# Surrogate-model predictions for materials that may not exist

Task: estimate the ML-HSE06 result for Tc₁₆S₁₅O₄₈ in P1̄.
Answer: estimated band gap 1.9 eV